The numbers that follow are not calculations or measurements: all are machine-learned estimates of what the specified method would give. Some random noise has been added.

Estimated DFT (r2SCAN) separation energy per unit area (after relaxation, impurity kept on the side that minimizes the energy) for an interface holding 0.12 ML of Ti between titanium nitride (001) and Mo-ended dimolybdenum boride (001) (remark: not checked against measurements): 2.2 J/m^2.
For antimony(0001) deposited over 1/2 ML of O on tantalum disilicide (10-11) (remark: this method has passed no lab check, and failed one on pairs that react), we find the estimated r2SCAN+rVV10 separation energy per unit area (after relaxation, impurity kept on the side that minimizes the energy) to be 0.88 J/m^2.
In the estimated DFT (r2SCAN) description of hafnium nitride (110) covered first with 9.0e14 Ti atoms per square centimetre and then with gold(111) (remark: not checked against measurements), the separation energy per unit area (after relaxation, impurity kept on the side that minimizes the energy) is about 3.75 J/m^2.
At the estimated r2SCAN+rVV10 level, the work of separation after relaxation for cobalt(0001) deposited over Zr at 1/3 monolayer coverage on TaN-ended ditantalum nitride (-12-11) (remark: this method has passed no lab check, and failed one on pairs that react) is 3.33 J/m^2.
At the estimated r2SCAN+rVV10 level, the relaxed adhesion energy (work per area to split the interface, minimized over which surface keeps the impurity) for an overlayer of titanium nitride (001) on Ti-ended titanium diboride (0001) with O at a coverage of 0.18 ML at the buried interface (remark: this method has passed no lab check, and failed one on pairs that react) is 1.65 J/m^2.
Within estimated DFT (r2SCAN), the interfacial work of separation (both surfaces relaxed, impurity retained by the one that binds it more strongly) for the CuZn(110)/rock salt-type tantalum nitride (001) interface with H at 5.2 atoms per nm² (remark: not checked against measurements) comes to about 1.2 J/m^2.
[estimated DFT (r2SCAN)] The relaxed work of separation (impurity left on the energetically preferred surface) for an interface holding F at a coverage of 0.83 ML between CuAu(101) and dinickel silicide (210) (remark: not checked against measurements) is about 0.0 J/m^2.
For iridium(111) on baddeleyite-type zirconia(-111) with H at a dose of 4.5e14 cm^-2 trapped beneath the film (remark: this method failed a lab check: a work of adhesion's change between two substrates), the separation energy per unit area (after relaxation, impurity kept on the side that minimizes the energy) at the estimated r2SCAN+rVV10 level of theory is 1.1 J/m^2.
Question: For titanium nitride (001) on Si-ended trivanadium silicide (111) with Mn at a dose of 7.9e14 cm^-2 between them (remark: not checked against measurements), what is the work of adhesion (energy per area to part the interface into relaxed surfaces, leaving the impurity where the energy is lower) in estimated DFT (r2SCAN)? Answer: 2.44 J/m^2.
